LiSbSiPS2 in C2/c by ML-r2SCAN+rVV10 => bulk modulus K 29.8 GPa
Ba8Sr7RuO32 in P1 by ML-r2SCAN => bulk modulus K 66 GPa
intermetallic Ti6W5Bi2 in I4/mmm by ML-r2SCAN => bulk modulus K 113 GPa
intermetallic MnNi2Zn3 in P4/mmm by ML-r2SCAN => bulk modulus K 135 GPa
actinium silver sulfide Ac6AgS4 in C2/m by ML-r2SCAN => bulk modulus K 55 GPa
niobium silicide NbSi in R-3m by ML-r2SCAN => bulk modulus K 176 GPa
Hg3TeS2 in C2 by ML-r2SCAN+rVV10 => bulk modulus K 23.9 GPa
barium zirconium oxide Ba6ZrO8 in I4/mmm by ML-r2SCAN => bulk modulus K 81 GPa